According to ML-r2SCAN+rVV10, the YSb(100) (Fm$\bar{3}$m)/MgSiN$_{2}$(100) (Pna2$_{1}$) interface has an interface dipole Δ of 0.28 eV.